Rough figures, taken from calculations and perturbed at random.

Based on approximate hybrid DFT (HSE06), the binding energy of the complex for Fermi level at the host's own trapped hole's level (> 0 is attractive) for a N$_{O}$-N$_{O}$ pair in monoclinic zirconia (remark: N_O–N_O(+6) may not be converged) is estimated at about -2.7 eV.
In the case of C incorporated on Ge or Si sites at the boundary between the Si$_{0.75}$Ge$_{0.25}$ layer and the underlying Si(110) (1.19×10¹⁴ cm⁻²) (remark: the alloy is an ordered stand-in), the impurity energy in bulk Si$_{0.75}$Ge$_{0.25}$ relative to bulk silicon from approximate hybrid DFT (HSE06) is about 0.0 eV.
The value we adopt for the approximate DFT (r2SCAN) migration barrier within the (0 0 1) plane of diffusion of C-site N via C vacancies in 4H-silicon carbide (P6$_3$mc, -1 charge state) is 3.91 eV.
For the binding energy of the complex for E$_F$ at the VBM (> 0 is attractive) of a C$_{Si}$-C$_{i}$ pair in 4H-silicon carbide (P6$_3$mc), approximate hybrid DFT (HSE06) yields 3.76 eV.
For the p-type Schottky barrier of the Al/4H-SiC (000-1) interface (remark: this method failed its lab check), approximate r²SCAN with HSE06 band edges yields about 0.98 eV.
